Surrogate-model predictions for materials that may not exist (not calculations):

ML-r2SCAN+rVV10 gives triclinic H4Mn2N7O6V [P-1, no. 2] a mh of 7 m_0.

an ML model of a dielectric-dependent hybrid+SOC gives NaNb0.75Sb0.25O3/LaScO3 on CaTiO3(001) (remark: this method failed a lab check) a conduction band discontinuity ΔEc (positive if higher in LaScO3) of 2.8 eV.

ML-r²SCAN gives orthorhombic AlB7F26K2 [Cmcm, no. 63] a high-frequency relative permittivity of 1.9.

ML-r2SCAN+rVV10 with HSE06 band edges gives HfO2 (010) (Pbca) covered by LuIr2 (100) (remark: this method failed a lab check) a Schottky barrier height for electrons of 1.9 eV.

ML-r2SCAN+rVV10 gives a (010) slab of orthorhombic As2In3P [Imm2, no. 44] an ionisation energy of 5.2 eV.

ML-r2SCAN with hybrid band edges predicts that a-Ti0.8Al0.2O1.9/GaN (remark: a learned potential made the glass; this method failed a lab check) has a conduction band discontinuity ΔEc (positive if higher in Ti0.8Al0.2O1.9) of 0.8 eV.

ML-r2SCAN+rVV10 gives orthorhombic Be2CsLa2RbSe6 [Cmcm, no. 63] (T = 300 K) a lattice thermal conductivity without isotope scattering of 0.9 W/m·K.

ML-r²SCAN gives largely disordered CuHf on an a-ZrO2 substrate (remark: a learned potential made the glass) a W_sep (unrelaxed) of 4.2 J/m^2.

ML-r²SCAN predicts that melt-quenched amorphous As–Se–S (26 at.% As, 46 at.% Se and 28 at.% S) (remark: a learned potential made the glass) has a static dielectric constant ε0 of 9.

ML-r²SCAN predicts that a (101) slab of monoclinic Hf11N16Pd [P2, no. 3] has a specific surface energy of 1.6 J/m^2.

ML-r²SCAN predicts that melt-quenched amorphous Ge–As–Te (4 at.% Ge, 37 at.% As and 59 at.% Te) (remark: a learned potential made the glass) has a static dielectric constant ε0 of 25.

ML-r2SCAN+rVV10 gives amorphous Sn50Zn35Mg15 oxide (remark: a learned potential made the glass) a Young modulus of 120 GPa.

ML-r2SCAN+rVV10 predicts that a (11-23) slab of rhombohedral Cd2KLaS2Se2 [R-3m, no. 166] has a specific surface energy of 0.5 J/m^2.

ML-r²SCAN gives tetragonal As3Br2O11Sc2Sm3 [I-4c2, no. 120] a static εr of 16.

ML-r²SCAN gives orthorhombic O6Os3V [Pna21, no. 33] a bulk elastic modulus of 256 GPa.

ML-r2SCAN+rVV10 gives paracostibite cobalt sulfoantimonide an average linear thermal expansivity at room temperature of 9 ×10⁻⁶ K⁻¹.

ML-HSE06 gives Zn_{As} in tetragonal trizinc diarsenide [P42/nmc, no. 137] (remark: further charges may be stable) a (1−/0) defect level above the top of the valence band of 0.4 eV.

ML-r2SCAN+rVV10 predicts that a (11-23) slab of rhombohedral Ga6Ge2SiTe3 [R-3, no. 148] has an ionisation energy of 4.9 eV.

ML-r²SCAN predicts that the (01-12) surface of CaW6O12 [R-3] has a specific surface energy of 1.3 J/m^2.

ML-r2SCAN+rVV10 predicts that a (0001) slab of rhombohedral STe2Y2 [R-3m, no. 166] has an ionisation energy of 6.1 eV.

ML-r²SCAN gives tetragonal FrLaMg2 [P42/mmc, no. 131] a modulus of rigidity of 11 GPa.

ML-r²SCAN predicts that monoclinic Bi4CdMo3O16 [P2/c, no. 13] has a modulus of rigidity of 33 GPa.

ML-r2SCAN+U gives monoclinic As2B4Mg13O28Si2 [C2/m, no. 12] a mh of 11 m_0.

ML-r2SCAN+rVV10 predicts that the Al-terminated 211 MAX-structured Nb2AlC (0001)/TiAl (101) interface (remark: this method failed a lab check) has a separation work of 3.3 J/m^2.